These calculated values have been blurred a little, so none is exact.

The approximate HSE06 hybrid DFT value of the association energy for neutral pair from neutral constituents (positive means attraction) for Cl on S's site next to a vacancy of S in 2H-WS2 (P63/mmc) is 1.2 eV.
For diffusion of interstitial Be in GeO₂ (P4₂/mnm, rutile, charge state +2), the approximate HSE06 hybrid DFT migration energy along [0 0 1] is about 0.7 eV.
Estimated association energy for n-type limit, E_F = E_c (positive means attraction) for an interstitial H atom next to a Sc-on-Mg substitution in rock-salt MgO (approximate HSE06 hybrid DFT): 1.13 eV.
Going by approximate HSE06 hybrid DFT, the association energy for p-type limit, E_F = E_v (positive means attraction) for a Sc-on-Al substitution next to a Be-on-Al substitution in wurtzite AlN (P6₃mc) should be about 0.0 eV.
If you need the bulk-to-interface segregation energy ΔE_seg (Al₀.₂₅Ga₀.₇₅N bulk reference) for Zn in place of Al or Ga at the interface of Al0.25Ga0.75N on GaN(0001) (2.85×10¹⁴ per cm²), approximate r2SCAN meta-GGA gives about -0.06 eV.
For a system consisting of a C-on-Si substitution next to a C-on-N substitution in beta-Si₃N₄, the approximate r2SCAN meta-GGA E_rel (lowest found at r = 3.58 Å, q = -1, zero at the nearest pair) is 1.16 eV.
Estimated migration energy along [0 1 0] for Cr migration by the interstitial mechanism in Al2O3 (C2/m, θ-phase, charge 0, unpaired electrons: 4) (approximate r2SCAN meta-GGA): 0.5 eV.
System: substitutional As on the Ge site coordinated by 1 Ti and 3 Ge (site 3) in an amorphous Ti₀.₅₀(Si,Ge)0.50 contact layer on Si₀.₅Ge₀.₅ (sample 11); functional: approximate HSE06 + spin-orbit coupling; shift in the Schottky barrier for electrons: -0.07 eV.
